Within ML-HSE06 + SOC, the In<sub>0.75</sub>Al<sub>0.25</sub>As<sub>0.5625</sub>P<sub>0.4375</sub>/Cd<sub>x</sub>Mg<sub>1−x</sub>S (x = 0.4375) interface, (110) orientation, at the in-plane lattice constant of Ge (remark: this method failed a lab check) is found to have a conduction band offset ΔE<sub>c</sub> (positive if lower in In<sub>0.75</sub>Al<sub>0.25</sub>As<sub>0.5625</sub>P<sub>0.4375</sub>) of 0.05 eV.

Within ML-HSE06 + SOC, the In<sub>0.125</sub>Ga<sub>0.875</sub>As<sub>0.625</sub>Sb<sub>0.375</sub>/In<sub>0.25</sub>Al<sub>0.75</sub>As<sub>0.1875</sub>Sb<sub>0.8125</sub> interface, (001) orientation, at the in-plane lattice constant of GaAs (remark: this method failed a lab check) is found to have a conduction band offset ΔE<sub>c</sub> (positive if lower in In<sub>0.125</sub>Ga<sub>0.875</sub>As<sub>0.625</sub>Sb<sub>0.375</sub>) of 0.00 eV.

GaAs/Al0.125Ga0.875As on In0.125Ga0.875As(001) was studied in ML-HSE06 + SOC (remark: this method failed a lab check), where its conduction band offset ΔE<sub>c</sub> (positive if lower in GaAs) equals 0.07 eV.

the In<sub>x</sub>Ga<sub>1−x</sub>As (x = 0.4375)/AlAs<sub>1−x</sub>Sb<sub>x</sub> (x = 0.8125) interface, (110) orientation, at the in-plane lattice constant of InAs was studied in ML-HSE06 + SOC (remark: this method failed a lab check), where its conduction band offset ΔE<sub>c</sub> (positive if lower in In<sub>0.4375</sub>Ga<sub>0.5625</sub>As) equals 1.38 eV.

the In<sub>x</sub>Ga<sub>1−x</sub>As (x = 0.3125)/Ge interface, (001) orientation, at the in-plane lattice constant of GaAs was studied in ML-HSE06 + SOC (remark: this method failed a lab check), where its conduction band offset ΔE<sub>c</sub> (positive if lower in In<sub>0.3125</sub>Ga<sub>0.6875</sub>As) equals 0.27 eV.

Within ML-HSE06 + SOC, the Hg<sub>x</sub>Mg<sub>1−x</sub>S (x = 0.3125)/Zn<sub>0.375</sub>Cd<sub>0.5</sub>Mg<sub>0.125</sub>Se interface, (001) orientation, at the in-plane lattice constant of GaP<sub>0.5625</sub>Sb<sub>0.4375</sub> (remark: this method failed a lab check) is found to have a conduction band offset ΔE<sub>c</sub> (positive if lower in Hg<sub>0.3125</sub>Mg<sub>0.6875</sub>S) of 0.02 eV.

the Al<sub>0.1875</sub>Ga<sub>0.8125</sub>As<sub>0.1875</sub>P<sub>0.8125</sub>/AlAs interface, (110) orientation, at the in-plane lattice constant of GaSb was studied in ML-HSE06 + SOC (remark: this method failed a lab check), where its conduction band offset ΔE<sub>c</sub> (positive if lower in Al<sub>0.1875</sub>Ga<sub>0.8125</sub>As<sub>0.1875</sub>P<sub>0.8125</sub>) equals 0.52 eV.

the Ge/Si<sub>1−x</sub>Ge<sub>x</sub> (x = 0.34375) interface, (001) orientation, at the in-plane lattice constant of ZnSe was studied in ML-HSE06 + SOC (remark: this method failed a lab check), where its conduction band offset ΔE<sub>c</sub> (positive if lower in Ge) equals -0.37 eV.

Within ML-HSE06 + SOC, the AlAs<sub>1−x</sub>Sb<sub>x</sub> (x = 0.9375)/AlSb interface, (001) orientation, at the in-plane lattice constant of InP (remark: this method failed a lab check) is found to have a conduction band offset ΔE<sub>c</sub> (positive if lower in AlAs<sub>0.0625</sub>Sb<sub>0.9375</sub>) of -0.03 eV.

Within ML-HSE06 + SOC, the In<sub>x</sub>Al<sub>1−x</sub>As (x = 0.25)/GaP<sub>1−x</sub>Sb<sub>x</sub> (x = 0.5) interface, (001) orientation, at the in-plane lattice constant of GaAs (remark: this method failed a lab check) is found to have a conduction band offset ΔE<sub>c</sub> (positive if lower in In<sub>0.25</sub>Al<sub>0.75</sub>As) of 0.18 eV.

Within ML-HSE06 + SOC, the In<sub>x</sub>Ga<sub>1−x</sub>As (x = 0.1875)/ZnSe interface, (110) orientation, at the in-plane lattice constant of Ge (remark: this method failed a lab check) is found to have a conduction band offset ΔE<sub>c</sub> (positive if lower in In<sub>0.1875</sub>Ga<sub>0.8125</sub>As) of 0.22 eV.

the GaSb/In<sub>0.0625</sub>Al<sub>0.3125</sub>Ga<sub>0.625</sub>Sb interface, (001) orientation, at the in-plane lattice constant of InAs was studied in ML-HSE06 + SOC (remark: this method failed a lab check), where its conduction band offset ΔE<sub>c</sub> (positive if lower in GaSb) equals 0.24 eV.

Within ML-HSE06 + SOC, the InAs/CdS<sub>1−x</sub>Se<sub>x</sub> (x = 0.9375) interface, (110) orientation, at the in-plane lattice constant of GaSb (remark: this method failed a lab check) is found to have a conduction band offset ΔE<sub>c</sub> (positive if lower in InAs) of 0.32 eV.

the Al<sub>x</sub>Ga<sub>1−x</sub>Sb (x = 0.875)/In<sub>0.75</sub>Al<sub>0.25</sub>As<sub>0.9375</sub>P<sub>0.0625</sub> interface, (110) orientation, at the in-plane lattice constant of InP was studied in ML-HSE06 + SOC (remark: this method failed a lab check), where its conduction band offset ΔE<sub>c</sub> (positive if lower in Al<sub>0.875</sub>Ga<sub>0.125</sub>Sb) equals -0.49 eV.

Within ML-HSE06 + SOC, the GaAs<sub>1−x</sub>P<sub>x</sub> (x = 0.125)/MgS<sub>1−x</sub>Se<sub>x</sub> (x = 0.3125) interface, (001) orientation, at the in-plane lattice constant of GaAs (remark: this method failed a lab check) is found to have a conduction band offset ΔE<sub>c</sub> (positive if lower in GaAs<sub>0.875</sub>P<sub>0.125</sub>) of 0.39 eV.

Within ML-HSE06 + SOC, GaSb/In0.125Ga0.875Sb on In0.75Al0.25As(001) (remark: this method failed a lab check) is found to have a conduction band offset ΔE<sub>c</sub> (positive if lower in GaSb) of -0.11 eV.

Within ML-HSE06 + SOC, the GaAs/GaAs<sub>1−x</sub>Sb<sub>x</sub> (x = 0.4375) interface, (001) orientation, at the in-plane lattice constant of In<sub>0.25</sub>Al<sub>0.75</sub>As (remark: this method failed a lab check) is found to have a conduction band offset ΔE<sub>c</sub> (positive if lower in GaAs) of 0.18 eV.

Within ML-HSE06 + SOC, In0.0625Al0.25Ga0.6875As/AlAs0.875P0.125 on GaAs(001) (remark: this method failed a lab check) is found to have a conduction band offset ΔE<sub>c</sub> (positive if lower in In<sub>0.0625</sub>Al<sub>0.25</sub>Ga<sub>0.6875</sub>As) of -0.10 eV.

the InAs/Al<sub>0.6875</sub>Ga<sub>0.3125</sub>As<sub>0.4375</sub>P<sub>0.5625</sub> interface, (001) orientation, at the in-plane lattice constant of GaAs was studied in ML-HSE06 + SOC (remark: this method failed a lab check), where its conduction band offset ΔE<sub>c</sub> (positive if lower in InAs) equals 0.66 eV.

the InAs/Al<sub>0.25</sub>Ga<sub>0.75</sub>As<sub>0.5</sub>Sb<sub>0.5</sub> interface, (001) orientation, at the in-plane lattice constant of InAs was studied in ML-HSE06 + SOC (remark: this method failed a lab check), where its conduction band offset ΔE<sub>c</sub> (positive if lower in InAs) equals 0.69 eV.

In0.8125Ga0.1875As/GaAs on InP(001) was studied in ML-HSE06 + SOC (remark: this method failed a lab check), where its conduction band offset ΔE<sub>c</sub> (positive if lower in In<sub>0.8125</sub>Ga<sub>0.1875</sub>As) equals 0.35 eV.

Within ML-HSE06 + SOC, the Cd<sub>0.25</sub>Mg<sub>0.75</sub>S<sub>0.3125</sub>Se<sub>0.6875</sub>/Hg<sub>x</sub>Cd<sub>1−x</sub>Se (x = 0.3125) interface, (001) orientation, at the in-plane lattice constant of InP (remark: this method failed a lab check) is found to have a conduction band offset ΔE<sub>c</sub> (positive if lower in Cd<sub>0.25</sub>Mg<sub>0.75</sub>S<sub>0.3125</sub>Se<sub>0.6875</sub>) of -1.31 eV.

GaAs/Mg0.125Zn0.875S on Zn0.9375Cd0.0625S(110) was studied in ML-HSE06 + SOC (remark: this method failed a lab check), where its conduction band offset ΔE<sub>c</sub> (positive if lower in GaAs) equals 0.26 eV.

the Al<sub>0.1875</sub>Ga<sub>0.8125</sub>As<sub>0.375</sub>Sb<sub>0.625</sub>/InAs<sub>1−x</sub>Sb<sub>x</sub> (x = 0.0625) interface, (001) orientation, at the in-plane lattice constant of GaSb was studied in ML-HSE06 + SOC (remark: this method failed a lab check), where its conduction band offset ΔE<sub>c</sub> (positive if lower in Al<sub>0.1875</sub>Ga<sub>0.8125</sub>As<sub>0.375</sub>Sb<sub>0.625</sub>) equals -0.69 eV.